Rough figures, taken from calculations and perturbed at random

Task: estimate the approximate HSE result for C on O's site next to Si on Al's site in α-Al2O3 (R-3c).
Answer: binding energy (positive if they attract) (C_O(-1) + Si_Al(+1) → C_O–Si_Al(0)) 1.59 eV

Task: estimate the approximate HSE result for the Ta_W-N_Se associate in 2H-WSe2 (P6_3/mmc).
Answer: binding energy (positive if they attract) (between neutral defects) 0.7 eV

Task: estimate the approximate HSE result for the As_N-As_N associate in GaN.
Answer: binding energy (positive if they attract) (As_N(0) + As_N(0) → As_N–As_N(0)) -0.41 eV

Task: estimate the approximate r²SCAN result for Pd_i diffusion in Cu2O (Pn-3m) (cuprite, neutral).
Answer: migration barrier (in all three dimensions) 0.07 eV